Machine-learning estimates for known or invented materials (not calculations):

Within ML-r2SCAN+U, V17Zn2Sn3O44 (P1) (remark: without LO-TO splitting) is found to have a highest-frequency Γ mode without LO–TO splitting of 960 cm⁻¹. Within ML-HSEsol, ordered Zn₀.₅Hg₀.₅Se (I4̄2d, no. 122) (remark: without LO-TO splitting) is found to have a highest-frequency Γ mode without LO–TO splitting of 217 cm⁻¹. Within ML-r2SCAN+D4, Al2 O7 Si1 Sr2 (P2₁, no. 4) (remark: without LO-TO splitting) is found to have a highest-frequency Γ mode without LO–TO splitting of 1001 cm⁻¹. Within ML-DFT-r2SCAN, Ag2 Ge1 Se2 Si1 Te5 (Cm, no. 8) (remark: without LO-TO splitting) is found to have a highest-frequency Γ mode without LO–TO splitting of 405 cm⁻¹. Ge2 P1 Rb1 S10 (Pc, no. 7) was studied in ML-HSEsol (remark: without LO-TO splitting), where its highest-frequency Γ mode without LO–TO splitting equals 597 cm⁻¹. B6 O18 Sr7 Ti1 (R3̄, no. 148) was studied in ML-DFT-r2SCAN (remark: without LO-TO splitting), where its highest-frequency Γ mode without LO–TO splitting equals 1338 cm⁻¹. Within ML-DFT-r2SCAN, Fe1 P1 S4 (Fdd2, no. 43) (remark: without LO-TO splitting) is found to have a highest-frequency Γ mode without LO–TO splitting of 602 cm⁻¹. Within ML-DFT-r2SCAN, Cs1 Er1 N1 O13 P5 (P2₁/c, no. 14) (remark: without LO-TO splitting) is found to have a highest-frequency Γ mode without LO–TO splitting of 1401 cm⁻¹. Within ML-DFT-r2SCAN, As2 Ba1 Mn1 O8 (Cmce, no. 64) (remark: without LO-TO splitting) is found to have a highest-frequency Γ mode without LO–TO splitting of 949 cm⁻¹. Ba2 O12 Pb1 Ta2 W1 (P3, no. 143) was studied in ML-r2SCANh (remark: without LO-TO splitting), where its highest-frequency Γ mode without LO–TO splitting equals 822 cm⁻¹. Within ML-r2SCAN+rVV10, As1 Co3 Ga1 O9 S1 (P2₁/m, no. 11) (remark: without LO-TO splitting) is found to have a highest-frequency Γ mode without LO–TO splitting of 1069 cm⁻¹. Within ML-DFT-r2SCAN, Mg2 O8 Sb2 Sr1 (I4₁cd, no. 110) (remark: without LO-TO splitting) is found to have a highest-frequency Γ mode without LO–TO splitting of 789 cm⁻¹.